ML estimates for known or invented materials (not simulated directly):

## CoCSn2 [P4/mmm, no. 123]
ML-r2SCAN results
shear elastic modulus: 46.8 GPa

## KPaGeO5 [C2/c]
ML-r2SCAN results
shear elastic modulus: 33.3 GPa

## SnY4Se2 [Cmcm, no. 63]
ML-r2SCAN+rVV10 results
shear elastic modulus: 35.4 GPa

## Ir8Zn [I4/mmm, no. 139]
ML-r2SCAN+rVV10 results
shear elastic modulus: 187 GPa